ML estimates for real and hypothetical materials (not calculations).

ML-r2SCAN+rVV10 predicts that Mn₂CsSe₃ [Cmcm, No. 63] has a heat of formation of -1.02 eV/atom.